Predictions of a model fitted to DFT for possibly hypothetical materials (not first-principles results).

compound, space group, system, method, remark, result
non-crystalline 90.5In2O3–9.5ZrO2 (mol%), -, -, ML-r2SCAN+rVV10, a learned potential made the glass, mass per unit volume 6.81 g/cm3
F-43m AlP(110) on Cmm2 V2MoO8(010), -, -, ML-r2SCAN+rVV10 with HSE06 band edges, -, valence-band edge of AlP above that of V2MoO8 0.82 eV
NiLa2S4, "Fd-3m, No. 227", -, ML-HSE06, -, estimated band-gap energy 1.56 eV
scandium sesquiselenide, "R-3, No. 148", "migration of the scandium vacancy, ion charge: 3, path: the easiest", ML-r2SCAN+rVV10 on a learned potential's paths, -, Em 1.27 eV
amorphous Si0.6Ho0.4O1.8 on monolayer MoS2, -, -, ML-r2SCAN with hybrid band edges, a learned potential made the glass; this method failed a lab check; 4f levels left out, conduction-band edge of Si0.6Ho0.4O1.8 above that of MoS2 2.86 eV
MnRu3, "Pm-3m, No. 221", -, ML-PBEsol, -, estimated band-gap energy 0.00 eV
LiDy6S8, "C2/m, No. 12", -, ML-r2SCAN, -, ΔHf -2.32 eV per atom
NdPdSb, P63/mmc, (0001) surface, an ML model of the study of adsorption in HSE06 (starting from r2SCAN+rVV10's structures), -, E_ads(O) from HSE06 -1.58 eV
Y6SiSn2Te3, "R-3m, No. 166", (10-14) slab, "ML-BEEF-vdW, on RPBE's structures", -, "ΔE_ads of O* (DFT, BEEF-vdW) -1.61 eV"
manganese(IV) oxide, "P2_1/c, No. 14", "(010) slab, from the bulk band edges", ML-r2SCAN, -, ionization energy 7.73 eV
BaPbV2O7, "P2_1/c, No. 14", -, ML-r2SCAN+rVV10, -, shear modulus of elasticity 23.5 GPa
Fm-3m Rh(100) on C2/m AlNbO4(001), -, -, ML-r2SCAN+rVV10, this method failed a lab check, ideal work of separation (W_sep) 1.21 J/m^2
Th7Rh3, "P6_3mc, No. 186", -, ML-r2SCAN, -, ρ(300 K) 219 μΩ cm
Na3Br2F, Immm, -, ML-r2SCAN+rVV10, -, ΔHf -2.18 eV per atom
Te2(SeO3)F2, Pnma, -, ML-r2SCAN+U, -, hole effective mass mp* 2.31 m0
Y8HfBr8F2, "C2/m, No. 12", -, ML-r2SCAN+rVV10, -, ΔHf -1.82 eV per atom
amorphous Si56Ti23La14Zr7 oxide, -, -, ML-r2SCAN with HSE06's shift, a learned potential made the glass; this method failed a lab check, estimated Tauc band gap 4.63 eV
InGaP (In content 68.75%)/AlAsP (P content 37.5%) interface on GaAs0.375P0.625(001), -, -, ML-HSE06+SOC, this method failed a lab check, valence-band edge of In0.6875Ga0.3125P above that of AlAs0.625P0.375 0.37 eV
NbN in contact with CdSe(0001), -, -, ML-r2SCAN with HSE06 band edges, this method failed a lab check, φBn -0.15 eV
non-crystalline 97SiO2–1Al2O3–2MgO (mol%), -, -, ML-HSE06, a learned potential made the glass, estimated energy gap including band tails 6.23 eV
CaVOF4, "Fdd2, No. 43", "(100) slab, from the bulk band edges", ML-r2SCAN+U, -, ionization energy 6.86 eV
Pt3GaGe2, "P2_1/m, No. 11", (011) slab, an ML model of the study of adsorption in HSE06+D4 (starting from r2SCAN's structures), -, HSE06-D4 adsorption energy of CO -0.96 eV
non-crystalline Si28In39Se33, -, -, ML-r2SCAN, a learned potential made the glass, static dielectric constant ε0 21.4
Ni2Zn3Ge, "Pmc2_1, No. 26", (011) slab, ML-RPBE, -, ΔE_N (RPBE) 0.93 eV
crystalline Ta3AlC4 on amorphous SiO2, -, -, ML-r2SCAN, a learned potential made the glass, rigid work of separation 0.95 J/m^2
La3Ag2CuIn3, "P-62m, No. 189", -, ML-r2SCAN, -, ΔHf -0.51 eV per atom
BiFe2GaO6, "R3, No. 146", -, ML-r2SCAN+U and HSE06, -, static relative permittivity 29.7
RaN2O4, "Pmna, No. 53", (101) slab, ML-r2SCAN, -, ionization energy 5.85 eV
"P63/mmc ZrNi3(0001) on I-4 ZnAl2Se4(001), fit 2", -, -, ML-r2SCAN+rVV10, this method failed a lab check, ideal work of separation (W_sep) 1.69 J/m^2
ScIrCa3, Pca21, -, ML-r2SCAN, -, bulk elastic modulus 33.5 GPa
Ti2Al3, "P-3m1, No. 164", (0001) slab, ML-r2SCAN, -, surface formation energy 1.50 J/m^2
a-Co61B19Ni20, -, -, ML-r2SCAN, a learned potential made the glass, per-atom formation energy 0.03 eV per atom